These calculated values have been blurred a little, so none is exact.

Density functional theory with approximate hybrid DFT (HSE06) puts the binding energy Eb (positive means attraction) for (Mg_Ga–Sn_Ga)^× formed from Mg_Ga′ + Sn_Ga^• for Mg on Ga's site next to Sn on Ga's site in wurtzite GaN (P63mc) at 1.2 eV.
For the V_W–V_W center in tungstenite (tungsten(IV) sulfide) (#194) (remark: v_W–v_W(-2) may not be converged), we find the approximate hybrid DFT (HSE06) binding energy Eb (positive means attraction) for Fermi energy at mid-gap to be 1.85 eV.
What does approximate hybrid DFT (HSE06) give for the binding energy Eb (positive means attraction) for (S_C–V_C)′′ formed from S_C^× + V_C′′ of the V_C–S_C center in diamond (carbon)? 9.70 eV.
The approximate hybrid DFT (HSE06) result for the binding energy Eb (positive means attraction) for Fermi level at the host's own trapped hole's level of Sr on La's site next to interstitial H in hexagonal La2O3 (P-3m1) (remark: the host may rearrange around Sr_La–H_i(+1); the host may rearrange around Sr_La(+1)) is 0.20 eV.
The approximate PBE0 data give the binding energy Eb (positive means attraction) for (B_Si–Si_N)′′ formed from B_Si′ + Si_N′ for B on Si's site next to Si on N's site in β-Si3N4 (P63/m) (remark: B_Si–Si_N(-2) can rearrange into a lower defect; B_Si–Si_N can rearrange into a lower defect) as 0.3 eV.
If approximate PBE0 is used for the V_N–B_Si center in sinoite (disilicon dinitride oxide) (remark: B_Si–v_N can rearrange into a lower defect; v_N can rearrange into a lower defect), the resulting binding energy Eb (positive means attraction) for (B_Si–V_N)^× formed from B_Si′ + V_N^• is 3.3 eV.
Approximate DFT (r2SCAN) puts the binding energy Eb (positive means attraction) for (Hf_Al–Hf_Al)′ formed from Hf_Al′ + Hf_Al^× for the Hf_Al–Hf_Al center in α-aluminium oxide at 2.35 eV.
For the binding energy Eb (positive means attraction) for (Zr_Ga–V_Ga)^• formed from Zr_Ga^• + V_Ga^× of the V_Ga–Zr_Ga center in beta-gallia (#12) (remark: the host may rearrange around Zr_Ga–v_Ga(+1); Zr_Ga–v_Ga can rearrange into a lower defect; v_Ga can rearrange into a lower defect), approximate DFT (r2SCAN) yields about 0.4 eV.
If approximate hybrid DFT (HSE06) is used for the Ca_Al–Be_Al center in 2H-aluminium nitride, the resulting binding energy Eb (positive means attraction) for (Be_Al–Ca_Al)^× formed from Be_Al^× + Ca_Al^× is 0.88 eV.
Approximate DFT (r2SCAN) binding energy Eb (positive means attraction) for (Be_C–V_C)′′′ formed from Be_C′′ + V_C′ for Be on C's site next to a vacancy of C in C (Fd-3m) (remark: Be_C–v_C(-3) may not be converged): about 1.3 eV.
According to approximate DFT (r2SCAN), the binding energy Eb (positive means attraction) for (N_O–N_O)^× formed from N_O^× + N_O^× for the N_O–N_O center in α-aluminium oxide equals about 0.83 eV.
Based on approximate hybrid DFT (HSE06), the binding energy Eb (positive means attraction) for (Hf_La–Si_La)′′ formed from Hf_La′ + Si_La′ for the Si_La–Hf_La center in hexagonal lanthanum(III) oxide (remark: Hf_La–Si_La(-2) has rearranged away from the named sites; the host may rearrange around Hf_La–Si_La(-2)) is estimated at 0.5 eV.
